All values below are estimates from a machine-learned model of what the named method would give, not calculations or measurements. Some random noise has been added.

Next is one Cr atom adsorbed on the sheet and Sb substituting for S side by side in monolayer MoS2, where ML-HSE06 puts the neutral-pair binding energy at about 1.3 eV.
What does ML-HSE06 give for the pair stabilization energy (energy saved by combining two neutral defects into a neutral complex) of the Pt interstitial as a nearest neighbour of F at a site normally held by C in SiC (P63mc)? 4.98 eV.
Modelling the Sc_i defect at the buried interface of Zr2Si-covered SiGe(110) (remark: an idealized interface) with ML-r2SCAN, one finds that the segregation energy (final minus initial energy as the dopant leaves the semiconductor interior for the best interface site) is -2.7 eV.
The entry for the CaGe (CrB type)/Si(001) interface with N occupying one Si site (remark: an idealized interface) records the ML-r2SCAN segregation energy (best interface site versus semiconductor bulk, negative values favour pile-up) as -1.5 eV.
ML-HSE06 | the Se_Mo substitutional defect and the Sc-on-Te substitution side by side in monolayer MoTe2 | neutral binding energy (referenced to the two isolated neutral defects, positive if pairing is favoured) | about 1.6 eV
In the case of the complex formed when F at an interstitial site joins a monovacancy with three N substituted in its first shell in Ge (Fd-3m), the attachment energy (one extra neutral interstitial joining a neutral cluster, positive if bound) from ML-HSE06 is 2.5 eV.
Question: For a single Nb atom replacing W and Zr at a site normally held by W in adjacent positions in the bulk 2H-WS2 lattice, what is the defect-pair binding energy (all species neutral, positive for attraction) in ML-HSE06? Answer: 0.32 eV.
The entry for GeO2 (P3121) with substitutional Ti on the Ge site sitting right next to an interstitial Al atom (remark: all defects neutral) records the ML-HSE06 pairwise binding energy as 0.96 eV.
With exchange and correlation described by ML-r2SCAN, the best-site segregation energy for a substitutional As atom at the interface of Pb on Si(001) (remark: an idealized interface) is about -0.8 eV.
Result for Rh(111) bonded to LiF(001) (rock salt structure) with O impurities at 8.1e14 cm⁻² in between (remark: this method failed a lab check: a work of adhesion's change between two substrates), ML-r2SCAN+rVV10 level, interfacial work of separation (both surfaces relaxed, impurity retained by the one that binds it more strongly): 0.35 J/m².
Note on Ir(001) on rock salt-type LiF(110) with O at 0.44 monolayer coverage where the two meet (remark: this method failed a lab check: a work of adhesion's change between two substrates): work of separation after relaxation with ML-r2SCAN+rVV10 is 1.0 J/m2.
For the Mo interstitial where TiCr2 meets Si(111) (remark: an idealized interface), we find the ML-r2SCAN bulk-to-interface segregation energy to be -2.5 eV.
Here the segregation energy for an extra Au atom between lattice sites at the interface of Mo3Ge on Si(110) (remark: an idealized interface) is given by ML-r2SCAN as -2.50 eV.
The ML-HSE06 value of the defect-defect binding energy for the 1NN complex of the Sc_Ge substitutional defect with the Pt interstitial in SiGe (F-43m) (remark: all defects neutral) is 3.59 eV.
The ML-r2SCAN result for the interfacial work of separation of a film of Nb(110) on Nb2O5(111) (B-type pentoxide structure) with 4.0 atoms/nm² of O at the interface (remark: not checked against measurements) is about 1.4 J/m2.
Property: relaxed work of separation (cost per unit area of detaching the film, with the impurity on the more favourable face); system: wurtzite-type AlN(10-10) covered first with 4.1e14 atoms/cm² of O and then with Ni(111) (remark: not checked against measurements); ML-r2SCAN value: 1.8 J/m2.
